Provenance: each value below was estimated by a machine-learned model emulating the named method, and none was calculated or measured. Some random noise has been added.

In the surrogate r2SCAN description of the Au_i defect at the interface of Si(111) with an overlayer of PdGe (remark: an idealized interface), the dopant segregation energy (positive if the dopant prefers the semiconductor interior to every interface site) is -1.98 eV.
Method: surrogate r2SCAN; property: segregation energy (negative when the best interface site is more stable than a site inside the semiconductor); structure: substitutional In at the interface that Si(111) forms with Cd (hcp) (remark: an idealized interface); value: about -1.19 eV.
Note on Cr (bcc) on Ge(001) with an interstitial Sc atom at the interface (remark: an idealized interface): segregation energy per atom (most stable interface position minus a position inside the semiconductor) with surrogate r2SCAN is about -2.8 eV.
The bulk-to-interface segregation energy obtained with surrogate r2SCAN for one Mg atom in place of a host Si atom in the interfacial region of YGa2 (relaxed from COD 1523117)/SiGe(001) (remark: an idealized interface) is -1.60 eV.
At the surrogate r2SCAN level, the segregation energy (energy change on moving the dopant from inside the semiconductor to its most stable interface site) for Te occupying one Ge site placed at the Pt-on-Ge(111) interface (remark: an idealized interface) is about -2.0 eV.
With exchange and correlation described by surrogate r2SCAN, the segregation energy per atom (most stable interface position minus a position inside the semiconductor) for Mg substituting for Si at the plane of contact between MoNi3 and Si(110) (remark: an idealized interface) is -3.2 eV.
Our surrogate r2SCAN estimate of the interface segregation energy (referenced to the dopant inside the semiconductor, negative if the best interface site attracts it) for one P atom in place of a host Si atom at the PdGa/Si(001) interface (remark: an idealized interface) is about -0.84 eV.
System: the C_i defect sitting between the Cd film and the Si(111) surface (remark: an idealized interface); functional: surrogate r2SCAN; segregation energy (best interface site versus semiconductor bulk, negative values favour pile-up): -0.7 eV.
Q: What is the surrogate r2SCAN interfacial segregation energy for a single Sb atom replacing Si at the boundary between Si(001) and a film of Nb3Pt (remark: an idealized interface)? A: -1.3 eV.
If you need the bulk-to-interface segregation energy for an interstitial N atom in the interfacial region of Sr5Ge3/Si(110) (remark: an idealized interface), surrogate r2SCAN gives -2.5 eV.
